# Surrogate-model predictions for real and hypothetical materials (not first-principles results)

ML-RPBE run on Fe3Co(1 1 0) surface in Fm-3m finished: adsorption energy of H by RPBE = -0.53 eV